Machine-learning estimates, not calculations

Compound; Theory; Work of separation [J/m2]
P-43m Cu₃TaTe₄(110) on top of Pm-3m BaZrO₃(110); ML-estimated r2SCAN+rVV10; 0.76